Estimated by a model fitted to DFT

I4/mmm In(110) on Fd-3m LiGa(100) was studied in estimated r2SCAN+rVV10, where its work of separation per unit area equals 1.17 J/m2.
hexagonal ZnS(0001)A [4H polytype] covered by SnSe2(0001) was studied in estimated r2SCAN+rVV10, where its work of separation per unit area equals 0.19 J/m2.
Within estimated r2SCAN+rVV10, Ga2Se3(010) covered by As(0001) (remark: this method failed a lab check: work of separation) is found to have a work of separation per unit area of 0.28 J/m2.
Nb3Se4(10-10) covered by Nb3Si2(110) was studied in estimated r2SCAN+rVV10, where its work of separation per unit area equals 2.12 J/m2.
LaSe(100) covered by NbIr3(100) was studied in estimated r2SCAN+rVV10, where its work of separation per unit area equals 2.81 J/m2.
Within estimated r2SCAN+rVV10, Sr2NI(0001) covered by KAuO2(001) is found to have a work of separation per unit area of 0.22 J/m2.
Within estimated r2SCAN+rVV10, Sc(0001) deposited on AlN(11−20) (wurtzite type) (remark: this method failed its lab check) is found to have an interface separation energy of 2.8 J/m2.
SnF4(001) covered by HfC(100) was studied in estimated r2SCAN+rVV10 (remark: this method failed a lab check: work of separation), where its work of separation per unit area equals 1.3 J/m2.
R3m NiS(02-21) on Pm-3m ScPt(110) was studied in estimated r2SCAN+rVV10, where its work of separation per unit area equals 2.47 J/m2.
MoSi2(101) covered by Mo5Ge3(101) was studied in estimated r2SCAN+rVV10, where its work of separation per unit area equals 3.16 J/m2.
Within estimated r2SCAN+rVV10, Cu2GeTe3(101) covered by Hf(0001) is found to have a work of separation per unit area of 2.5 J/m2.
Within estimated r2SCAN+rVV10, Cu(111) covered by LaCd(100) is found to have a work of separation per unit area of 2.56 J/m2.